Surrogate-model predictions for known or invented materials (not simulated directly)

amorphous La51Ga37Nb12 oxide; ML-r2SCAN+rVV10 (remark: a learned potential made the glass); E_form -3.05 eV per atom
amorphous Ni94Mg6 oxide; ML-r2SCAN+rVV10 (remark: a learned potential made the glass); E_form -1.38 eV per atom
a-Ga13Se57Te30; ML-r2SCAN+rVV10 (remark: a learned potential made the glass); E_form -0.12 eV per atom
a-Nb2O5-PbO (44.9 mol% Nb2O5, balance PbO); ML-r2SCAN+rVV10 (remark: a learned potential made the glass); E_form -2.48 eV per atom
a-Bi2O3-Nb2O5 (31 mol% Nb2O5, balance Bi2O3); ML-r2SCAN+rVV10 (remark: a learned potential made the glass); E_form -1.93 eV per atom
B10Co68Sr15Ta7 metallic glass; ML-r²SCAN (remark: a learned potential made the glass); E_form 0.12 eV per atom
a-As25S14Si14Te47; ML-r2SCAN+rVV10 (remark: a learned potential made the glass); E_form -0.04 eV per atom
a-Ge32P13Si5Te50; ML-r2SCAN+rVV10 (remark: a learned potential made the glass); E_form 0.07 eV per atom